| crystal | symmetry | functional | bulk modulus [GPa] |
|---|---|---|---|
| TlAc₃O₆ | #148 | ML-r2SCAN | 109 |
| BaAg₂ZnF₆ | #14 | ML-r2SCAN | 62 |
| Ca₂Pd₃Ga₅ | #72 | ML-r2SCAN | 87 |
| Y₃AlN₂ | #194 | ML-r2SCAN | 108 |